Learned estimates of DFT results for possibly hypothetical materials (not first-principles results):

Compound; Theory; Shortest interfacial contact distance [angstrom]
orthorhombic CdP2(010) with a cubic MnS(100) overlayer; ML-r2SCAN+rVV10; 2.56